According to ML-r²SCAN, W2Mo2Mn (C2/m, No. 12) has a plasma frequency of 3.88 eV.
According to ML-r²SCAN, YSc2Zn6 (Ibam, No. 72) has a plasma frequency of 3.76 eV.
At the ML-r2SCAN with HSE06 band edges level, the Lu5Si3/Si (111) interface, with Sn segregated at the interface (remark: this method failed a lab check) shows an electron barrier of 0.26 eV.
According to ML-r²SCAN, SrZn2Ga (P63/mmc, No. 194) has a plasma frequency of 4.84 eV.
At the ML-r²SCAN level, GdPdGa (Cmme, No. 67) shows a bulk modulus of 98 GPa.
According to ML-HSE06, a vacant Zn site in C12H36I4O6S6Zn (R-3, No. 148) (remark: further charges may be stable) has a transition level above valence band (0/-1) of 1.35 eV.
At the ML-r2SCAN with HSE06 band edges level, a vacant Hf site in Tl2Cu2Hf3Se8 (C2/m, No. 12) (remark: further charges may be stable) shows a transition level above valence band (0/-1) of 0.02 eV.
According to ML-r²SCAN, Sc21Zr6N26 (R-3m, No. 166) has a bulk modulus of 220 GPa.